Output of a DFT surrogate for known or invented materials (not simulated directly):

Task: estimate the ML-HSE06 result for a Ga interstitial in Rh2O3(II)-type gallium(III) oxide (remark: further charges may be stable).
Answer: donor level (+/0) above Ev 4.42 eV

Task: estimate the ML-r2SCAN result for the (100) surface of Sc2GaN3 in Pnma.
Answer: specific surface energy 1.34 J/m2

Q: What does ML-r²SCAN+rVV10 give for a Bi(0001) coating on PbF₂(110) (fluorite structure) (remark: this method failed a lab check)?
A: The work of separation is 0.23 J/m2.

Q: What does ML-r2SCAN give for a-In₃₆.₂Ta₂.₇O₆₁.₁ (remark: a learned potential made the glass)?
A: The static k value is 17.1.

Task: estimate the ML-r²SCAN+rVV10 result for K2CeYTe4 in Cc.
Answer: effective mass of electrons 12.0 m_0

Q: What does ML-r²SCAN+rVV10 give for Be1 Ca1 Cl4 in P2/c (remark: without LO-TO splitting)?
A: The ω_max(Γ) is 613 cm-1.

Task: estimate the ML-r²SCAN+rVV10 result for Si(SeO3)2 in P-3.
Answer: elastic shear modulus 34.7 GPa

Q: What does ML-r²SCAN+rVV10 give for C₅H₅CoN₂S₂ in P2₁/c?
A: The effective mass of electrons is 7.8 m_0.

Task: estimate the ML-r²SCAN+rVV10 result for 4H SiC(11-20) on C2/m In2Si2O7(110) (remark: this method failed a lab check).
Answer: work of separation 2.29 J/m2

Q: What does ML-r²SCAN+rVV10 give for a-Si₁₄.₄Ta₁₁.₉P₄.₃O₆₉.₄ (remark: a learned potential made the glass)?
A: The energy of formation is -2.88 eV atom⁻¹.

Q: What does ML-r2SCAN give for Hf3 Te1 in P2₁/m?
A: The compression modulus is 91 GPa.

Task: estimate the ML-r2SCAN result for Ag3 O4 Sb1 in P4₁22.
Answer: effective mass of electrons 0.37 m_0